Surrogate-model predictions

When Ama2 Sr2GeSe4(100) on P-3m1 La2O2S(01-11) is calculated with ML-estimated r²SCAN+rVV10, the interfacial work of separation is 0.5 J/m². We ran ML-estimated r²SCAN+rVV10 on R-3 BaSnF6(10-10) on P4_2/mmc PtS(101) and found that its interfacial work of separation is 0.5 J/m². When I4_1/a BaMoO4(001) on P-43m Cu3VS4(100) is calculated with ML-estimated r²SCAN+rVV10, the interfacial work of separation is 0.6 J/m². We ran ML-estimated r²SCAN+rVV10 on Ru(0001) in contact with V-ended A15-type V3Si(001) (remark: this method has passed no lab check, and failed one on pairs that react) and found that its interfacial work of separation is 5.1 J/m². When Fm-3m Ag(111) on I4/mmm Y2BiO2(101) is calculated with ML-estimated r²SCAN+rVV10, the interfacial work of separation is 1 J/m². When Pm-3m TmAu(111) on F-43m BAs(110) is calculated with ML-estimated r²SCAN+rVV10 (remark: this method failed a lab check: work of separation), the interfacial work of separation is 2.1 J/m². We ran ML-estimated r²SCAN+rVV10 on I-42d CdSnP2(110) on Pnma SrHfO3(001) and found that its interfacial work of separation is 1.2 J/m². We ran ML-estimated r²SCAN+rVV10 on Pb(001) in contact with Al2O3(0001) (corundum type) (remark: this method failed a lab check: a work of adhesion's change between two substrates) and found that its interfacial work of separation is 0.5 J/m².